Crystal & Space group & Functional & Strongest infrared line [cm-1] \\
\hline
K2Sr3(CO3)3F2 & #194 & ML-r2SCAN+rVV10 and r2SCAN & 1442 \\